Predictions of a model fitted to DFT for materials that may not exist (not calculations):

Q: What does ML-HSE06 give for Se-site vanadium in Cu2BeSiSe4 (I-42m, #121) (remark: further charges may be stable)?
A: The acceptor ionization energy (0/-) is 0.9 eV.

Q: What does ML-r2SCAN+rVV10 give for B6H4BrVO (P21)?
A: The me* is 5 m0.

Task: estimate the ML-HSE06 result for interstitial H in Ba2GaNbO6 (Fm-3m) (remark: further charges may be stable).
Answer: acceptor ionization energy (0/-) 4.3 eV

Task: estimate the ML-r2SCAN+rVV10 with HSE06 band edges result for PdS2 (001) [Pbca] on SrMg2Bi2 (0001) [P-3m1].
Answer: valence band lineup (PdS2 measured from SrMg2Bi2) -1.1 eV

Q: What does ML-r²SCAN give for a (2 0 -1)-oriented surface of TiO2 (C2/m, #12)?
A: The surface energy per unit area is 0.8 J m-2.

Q: What does ML-r2SCAN+rVV10 with HSE06 band edges give for a H monovacancy (V_H) in TaHTeSe (R3m, #160) (in the growth that favours it most) (remark: further charges may be stable)?
A: The ΔHf (EF = E_VBM + Eg/2) is 1.0 eV.

Task: estimate the ML-r2SCAN with HSE06 band edges result for F-site S (S_F) in BaGaF5 (P212121, #19) (remark: further charges may be stable).
Answer: donor level (+/0) above Ev 3.6 eV

Q: What does ML-HSE06 give for Pr3TaO7 (Cmcm, #63) (remark: 4f levels left out)?
A: The predicted energy band gap is 5.0 eV.

Q: What does ML-r2SCAN with HSE06 band edges give for S-site Sb (Sb_S) in low-temperature Cu7PS6 (in the growth that favours it most) (remark: further charges may be stable)?
A: The ΔHf (EF = E_VBM + Eg/2) is 1.5 eV.

Q: What does ML-r²SCAN give for ZnCdF4 (R3m, #160)?
A: The me* is 0.4 m0.

Q: What does ML-r²SCAN give for Zr5Ga (P4/mmm)?
A: The bulk modulus B is 98 GPa.

Task: estimate the ML-r2SCAN and HSE06 result for Ti3Sb2Se17S (P-1, #2).
Answer: optical dielectric constant 8

Q: What does ML-r²SCAN give for amorphous Si76Al24 oxynitride with 71% N (remark: a learned potential made the glass)?
A: The static relative permittivity is 8.

Q: What does an ML model of a dielectric-dependent hybrid + spin-orbit coupling give for a LaScO3/BaxPb1−xHfO3 (x = 0.5) heterostructure, (001) orientation, at the in-plane lattice constant of SrTiO3 (remark: this method failed a lab check)?
A: The valence band lineup (LaScO3 measured from Ba0.5Pb0.5HfO3) is -0.5 eV.

Task: estimate the ML-r2SCAN+rVV10 with HSE06 band edges result for a Cu interstitial (Cu_i) in KCdSb (P4/nmm, #129) (in the growth that favours it most) (remark: further charges may be stable).
Answer: ΔHf (EF = E_VBM + Eg/2) 0.9 eV

Task: estimate the ML-r2SCAN+rVV10 result for ZnSc2GeO6 (R3, #146).
Answer: shear modulus 72 GPa